BaCdO24Si11 (No. 1)
functional: ML-r²SCAN
static dielectric constant: 5.66

InNaS2Se3Si2 (No. 113)
functional: ML-r2SCAN and r2SCAN+rVV10
electronic permittivity: 5.30

CuPRhSn2 (No. 11)
functional: ML-r²SCAN
plasma frequency: 4.13 eV

Al3Pt4SbTeZr5 (No. 35)
functional: ML-GGA-PBEsol
bulk modulus: 139 GPa